Properties predicted by machine learning for known or invented materials (not first-principles results):

When the (2$\bar{1}$$\bar{1}$3) surface plane of Sc$_3$CuO$_6$ [R$\bar{3}$, #148] is calculated with ML-r2SCAN meta-GGA, the E$_{vac}$ − E$_{VBM}$ is 6.05 eV.